| formula | symmetry | theory | remark | highest Γ-point phonon frequency [cm-1] |
|---|---|---|---|---|
| Ag2MnV3S8 | C222, No. 21 | ML-r²SCAN+rVV10 | without LO-TO splitting | 421 |
| CH8N4O4S | P-1 | ML-r²SCAN+rVV10 | without LO-TO splitting | 3622 |
| ZnGa4As4Te | I-4 | ML-r2SCAN | without LO-TO splitting | 263 |
| Ba3Ga3TaGe2O14 | P321, No. 150 | ML-r2SCAN | without LO-TO splitting | 846 |